A fitted model's guesses for possibly hypothetical materials:

At the ML-r²SCAN+rVV10 level, TiTa4 in R-3m shows a tensile modulus of 147 GPa.